Machine-learning estimates, not calculations

According to surrogate HSE06, the F_N-Nb_B complex in BN [F-43m] (remark: shallow levels aren't counted) has a location of ε(+2/+1) above the valence band edge of 2.88 eV.
According to ML-HSE06, a complex of gallium substituting for silicon and a N_i interstitial in 4H-SiC (remark: shallow levels aren't counted) has an energy of the +2/+1 transition above the valence band top of 0.11 eV.
According to ML-predicted HSE06, Fe at a site normally held by Sn immediately neighbouring In at a site normally held by Sn in rutile SnO2 [P42/mnm] (remark: shallow levels aren't counted) has a thermodynamic 0/-1 level above the valence band of 1.51 eV.
According to ML-predicted HSE06, a nearest-neighbor pair of substitutional Sb on the Zn sublattice and a Be atom occupying a Ga site in crystalline InGaZnO4, with Ga and Zn ordered in rows (remark: shallow levels aren't counted) has a transition level above valence band (+1/0) of 2.42 eV.
At the ML-estimated HSE06 level, interstitial Mn beside Mg replacing a La atom in A-type La2O3 (remark: shallow levels aren't counted) shows a thermodynamic charge transition level (+5/+4) from the valence band of 0.26 eV.
According to ML-estimated HSE06, a nearest-neighbor pair of Si at a Hf site and a Be_Hf substitution in m-HfO2 (remark: shallow levels aren't counted) has a transition level above valence band (-2/-3) of 5.18 eV.
According to ML-predicted HSE06, Nb on the Si sublattice and interstitial F side by side in α-quartz SiO2 (remark: shallow levels aren't counted) has a location of ε(0/-1) above the valence band edge of 5.81 eV.
According to ML-HSE06, titanium in place of one lanthanum atom paired with a Li_i interstitial in rhombohedral LaAlO3 (remark: shallow levels aren't counted) has a ε(+2/+1) referenced to the valence band edge of 3.05 eV.
At the ML-HSE06 level, the Na_Zn-N_i complex in wurtzite ZnO (remark: shallow levels aren't counted) shows a 0/-1 level relative to the VBM of 1.74 eV.
According to ML-predicted HSE06, Mg on Si's site next to Te on O's site in zircon-type ZrSiO4 (remark: shallow levels aren't counted) has a ε(+2/0) above the valence band maximum of 2.21 eV.
According to ML-predicted HSE06, the nearest-neighbour pair of the Ga_Al substitutional defect and Re on the Al sublattice in wurtzite AlN (remark: shallow levels aren't counted) has a transition level above valence band (+1/0) of 3.32 eV.
At the ML-estimated HSE06 level, the nearest-neighbour configuration of Zn on the Hf sublattice and one Ge atom in place of a host Zr atom in HfZrO4 [Pc] (an ordered alloy) (remark: shallow levels aren't counted) shows a -1/-2 thermodynamic level (from VBM) of 1.27 eV.
According to estimated HSE06, a single Cu interstitial and the W-on-Si substitution on neighbouring sites in hafnon, HfSiO4 (remark: shallow levels aren't counted) has a -2/-3 charge-state transition energy above the VBM of 6.53 eV.
According to ML-estimated HSE06, a complex of a Mo atom occupying a Si site and a Na atom occupying a Si site in Si2N2O [Cmc21] (remark: shallow levels aren't counted) has a thermodynamic charge transition level (+1/0) from the valence band of 1.43 eV.
According to ML-HSE06, a complex of carbon at a gallium site and yttrium at a gallium site in wurtzite GaN (remark: shallow levels aren't counted) has a transition level above valence band (+1/0) of 3.04 eV.
At the ML-estimated HSE06 level, the nearest-neighbour pair of Li on the In sublattice and Ca substituting for In in bixbyite In2O3 (remark: shallow levels aren't counted) shows a -2/-3 thermodynamic level (from VBM) of 2.02 eV.
At the ML-estimated HSE06 level, a nearest-neighbor pair of a Ga_Si substitution and silver substituting for silicon in SiGe, ordered as zinc blende (the real alloy is random) (remark: shallow levels aren't counted) shows a ε(0/-1) − E_V of 0.22 eV.
At the ML-predicted HSE06 level, Au at a C site paired with Si substituting for C in C [Fd-3m] (remark: shallow levels aren't counted) shows a 0/-1 ionization level above the VBM of 1.84 eV.
According to estimated HSE06, substitutional aluminum on the oxygen sublattice next to an iron atom at an interstitial site in corundum (Al2O3) (remark: shallow levels aren't counted) has a transition level above valence band (+8/+7) of 0.69 eV.
At the surrogate HSE06 level, a nearest-neighbor pair of an oxygen atom at an interstitial site and antimony at a molybdenum site in 2H-MoS2 (remark: shallow levels aren't counted) shows a transition level for 0/-1 relative to the VBM of 0.02 eV.
At the ML-estimated HSE06 level, Ta on Si's site next to interstitial H in β-Si3N4 [P63/m] (remark: shallow levels aren't counted) shows an energy of the -1/-2 transition above the valence band top of 5.15 eV.
At the ML-predicted HSE06 level, C on O's site next to Sb on Ge's site in rutile GeO2 (remark: shallow levels aren't counted) shows a position of the +7/+5 level above the VBM of 0.13 eV.
According to surrogate HSE06, a nearest-neighbor pair of an extra, interstitial Ni atom and an extra, interstitial C atom in diamond cubic Si (remark: shallow levels aren't counted) has a thermodynamic +1/0 level above the valence band of 0.18 eV.
According to ML-hybrid DFT (HSE06), a defect pair of vanadium in an interstitial position and Cu in an interstitial position in GaP (remark: shallow levels aren't counted) has a (+1/+2) double donor level above the valence band of 1.22 eV.
At the surrogate HSE06 level, Zr on Ga's site next to interstitial Mn in β-Ga2O3 [C2/m] (remark: shallow levels aren't counted) shows a (+3/+2) level measured from the valence band maximum of 2.2 eV.
According to ML-predicted HSE06, the nearest-neighbour configuration of the Cl_O substitutional defect and a single Cu interstitial in monoclinic ZrO2 (remark: shallow levels aren't counted) has a transition level above valence band (+3/+2) of 2.06 eV.
At the ML-predicted HSE06 level, P on the Zn sublattice next to one Mo atom in place of a host Zn atom in ZnTe [F-43m] (remark: shallow levels aren't counted) shows a position of the +1/-1 level above the VBM of 1.17 eV.
At the surrogate HSE06 level, P on In's site next to interstitial Be in CuAu-I ordered InGaAs2 [P-4m2] (an ordered alloy) (remark: shallow levels aren't counted) shows a transition level above valence band (+2/0) of 0.52 eV.
At the ML-HSE06 level, the Zn_Y-Zn_Y pair in bixbyite Y2O3 (remark: shallow levels aren't counted) shows a E(0/-1) − E_VBM of 1.57 eV.
According to ML-HSE06, P on O's site next to Te on O's site in fluorite CeO2 (remark: shallow levels aren't counted) has a thermodynamic charge transition level (+8/+7) from the valence band of 0.23 eV.
At the surrogate HSE06 level, a nearest-neighbor pair of Si on the In site and Ga in place of one P atom in zinc-blende InP [F-43m] (remark: shallow levels aren't counted) shows a location of ε(0/-1) above the valence band edge of 0.85 eV.
According to ML-HSE06, Na occupying one Ga site directly beside Nb at a site normally held by Ga in zinc-blende GaAs (remark: shallow levels aren't counted) has a transition level for 0/-1 relative to the VBM of 0.94 eV.